Estimates from a network trained on simulations for known or invented materials (not calculations):

With ML-r2SCAN+rVV10 with HSE06 band edges, we obtain for the iron(110)/1L tin monosulfide contact (remark: this method failed a lab check) an n-type SBH of 0.9 eV.
Calculations on Hg0.5Mg0.5Se/InP on CdS0.125Se0.875(001) with ML-HSE06+SOC (remark: this method failed a lab check) yield a valence band offset (Hg₀.₅Mg₀.₅Se relative to InP) of -0.5 eV.